## CaZnTe2 [Pna21]
ML-HSE06 results
sub-bandgap reflectance: 0.162

## monoclinic Ti3Li2S7 [P21/m]
ML-HSE06 results
sub-bandgap reflectance: 0.254

## orthorhombic Ti2CaO5 [Pmmn]
ML-HSE06 results
sub-bandgap reflectance: 0.099

## triclinic Cd8CaSr7B8O24F8 [P-1]
ML-HSE06 results
sub-bandgap reflectance: 0.0673

## triclinic Cd3Ca7Ba6Ge3O22 [P-1]
ML-HSE06 results
sub-bandgap reflectance: 0.093

## orthorhombic GaNaSe2 [Immm]
ML-HSE06 results
sub-bandgap reflectance: 0.157

## SrNbVZnO7 [Pm]
ML-HSE06 results
sub-bandgap reflectance: 0.110

## triclinic AlBeY3S7 [P-1]
ML-HSE06 results
sub-bandgap reflectance: 0.167

## tetragonal FeNa5O2S [P4/mmm]
ML-r²SCAN and HSE06 results
sub-bandgap reflectance: 0.083

## orthorhombic Bi2OTe2 [Cmc21]
ML-r²SCAN results
sub-bandgap reflectance: 0.362

## rhombohedral HfSr7Si6O21 [R-3]
ML-HSE06 results
sub-bandgap reflectance: 0.0636

## monoclinic NiCaAs2O7 [Cm]
ML-r²SCAN+U and HSE06 results
sub-bandgap reflectance: 0.078

## CoRhF6 [P-1]
ML-r²SCAN+U and HSE06 results
sub-bandgap reflectance: 0.103

## Sr3H8PbSe8O16 [Pm]
ML-r²SCAN and r²SCAN+rVV10 results
sub-bandgap reflectance: 0.087

## KGeTaO5 [C2/c]
ML-r²SCAN results
sub-bandgap reflectance: 0.096

## cubic Hg4MnCa2O8 [Fm-3m]
ML-HSE06 results
sub-bandgap reflectance: 0.143

## monoclinic ZnMgF4 [P21/c]
ML-HSE06 results
sub-bandgap reflectance: 0.0331

## orthorhombic CuLi3H4 [Cmcm]
ML-HSE06 results
sub-bandgap reflectance: 0.125

## monoclinic V2MgRaO7 [P21/c]
ML-HSE06 results
sub-bandgap reflectance: 0.084

## orthorhombic VPO4H [Pnnm]
ML-HSE06 results
sub-bandgap reflectance: 0.073

## trigonal Ga3Pb3SbGe2O14 [P321]
ML-HSE06 results
sub-bandgap reflectance: 0.106

## rhombohedral KMo2O13P3 [R3]
ML-r²SCAN+U and HSE06 results
sub-bandgap reflectance: 0.071

## YScCF2 [P4/mmm]
ML-HSE06 results
sub-bandgap reflectance: 0.180

## Ca4Ho2Se2S5 [Pnma]
ML-r²SCAN results
sub-bandgap reflectance: 0.160

## Te5As8Se7 [P-1]
ML-r²SCAN and r²SCAN+rVV10 results
sub-bandgap reflectance: 0.368

## hexagonal rubidium magnesium iodide [P63/mmc]
ML-r²SCAN and r²SCAN+rVV10 results
sub-bandgap reflectance: 0.091

## hexagonal aluminum monotelluride [P63/mmc]
ML-r²SCAN and r²SCAN+rVV10 results
sub-bandgap reflectance: 0.207

## Ti5Cr4W2O21 [I-42m]
ML-HSE06 results
sub-bandgap reflectance: 0.174

## tetragonal Hg3SbSe4Br [P4/mbm]
ML-HSE06 results
sub-bandgap reflectance: 0.231

## rhombohedral PuCe3K4S8 [R-3m]
ML-PBEsol+U results
sub-bandgap reflectance: 0.149

## orthorhombic RhRbIO3F3 [Pca21]
ML-HSE06 results
sub-bandgap reflectance: 0.075

## Mg3Zn3Cd2S8 [P-43m]
ML-r²SCAN and r²SCAN+rVV10 results
sub-bandgap reflectance: 0.136